Values estimated by a neural network for known or invented materials

orthorhombic Rh₆ZnIn₅ [Cmmm] by ML-r2SCAN meta-GGA → reflectivity at 633 nm 51.4 %
trigonal CaZn₇Cu₈Rh₄ [P3̄1c] by ML-r2SCAN meta-GGA → reflectivity at 633 nm 61.1 %
cubic Nb₂InNi₁₂Pd₃ [F4̄3m] by ML-r2SCAN meta-GGA → reflectivity at 633 nm 64.6 %
hexagonal TaCuAu [P6̄m2] by ML-r2SCAN meta-GGA → reflectivity at 633 nm 62.9 %
cubic Ag₆Sn₂B [Fm3̄m] by ML-r2SCAN meta-GGA → reflectivity at 633 nm 67.0 %
hexagonal Sc₃Au₇Sn₃ [P6₃/m] by ML-r2SCAN meta-GGA → reflectivity at 633 nm 59.5 %
cubic Y₃Nb₂Ga₉Co₃Rh₂ [Pm3̄m] by ML-r2SCAN meta-GGA → reflectivity at 633 nm 53.4 %
cubic Mn₂NbAs [Fm3̄m] by ML-r2SCAN meta-GGA → reflectivity at 633 nm 57.3 %
Au2Pd4CuSb [R-3m] by ML-r2SCAN meta-GGA → reflectivity at 633 nm 59.2 %
monoclinic Nb₆Ru₅O [C2/m] by ML-r2SCAN meta-GGA → reflectivity at 633 nm 61.2 %
tetragonal Zr₂RhCa [P4/mmm] by ML-r2SCAN meta-GGA → reflectivity at 633 nm 56.8 %
orthorhombic Zr₂NbRh₂P₃ [Amm2] by ML-r2SCAN meta-GGA → reflectivity at 633 nm 53.0 %